SiO$_2$/HfO$_2$ (amorphous, oxide dipole layer with Zr/Ce = 75/25); ML-r2SCAN (remark: a learned potential made the glass; this method failed a lab check; the HfO2 is largely crystalline); ΔVt -0.29 V
SiO$_2$/HfO$_2$ (amorphous, oxide dipole layer with W/Na = 75/25); ML-r2SCAN (remark: a learned potential made the glass; this method failed a lab check; the HfO2 is largely crystalline); ΔVt -0.67 V